# Properties predicted by machine learning (not calculations)

ML-r2SCAN+rVV10 with HSE06 band edges run on BaHgSe2 (space group Pmc2_1), Li_i, Δμ at the growth limit of lowest defect ΔHf (remark: further charges may be stable) finished: defect formation energy with EF halfway between the VBM and CBM = 0.08 eV
ML-r2SCAN with HSE06 band edges run on ordered Na0.6Li0.4C (space group C2/m), N_C, Δμ at the growth limit of lowest defect ΔHf (remark: further charges may be stable) finished: defect formation energy with EF halfway between the VBM and CBM = 0.33 eV
ML-r2SCAN with HSE06 band edges run on ZnAlAsS (space group R3m), Si_As, Δμ at the growth limit of lowest defect ΔHf (remark: further charges may be stable) finished: defect formation energy with EF halfway between the VBM and CBM = 0.94 eV
ML-r2SCAN+rVV10 with HSE06 band edges run on KAgO (space group Pnma), Ag_i, Δμ at the growth limit of lowest defect ΔHf (remark: further charges may be stable) finished: defect formation energy with EF halfway between the VBM and CBM = 1.77 eV
ML-r2SCAN+rVV10 with HSE06 band edges run on praseodymium oxide chloride (PrOCl) (space group P4/nmm), Pr_i, Δμ at the growth limit of lowest defect ΔHf (remark: further charges may be stable) finished: defect formation energy with EF halfway between the VBM and CBM = 3.63 eV
an ML model of the study of a defect (r2SCAN+rVV10, against HSE06's band edges) run on SiSeS (space group P21/c), interstitial H (remark: further charges may be stable) finished: formation energy of the defect with the Fermi level at mid-gap, under growth conditions that favour it = 1.84 eV
ML-r2SCAN with HSE06 band edges run on RbIrPoO6 (space group P312), V_Po, Δμ at the growth limit of lowest defect ΔHf (remark: further charges may be stable) finished: defect formation energy with EF halfway between the VBM and CBM = 3.55 eV
ML-r2SCAN with HSE06 band edges run on BaCd3In2Cu2Se8 (space group P21/c), Ta on Cd's site, in the growth that favours it most (remark: further charges may be stable) finished: defect formation energy with EF halfway between the VBM and CBM = 2.00 eV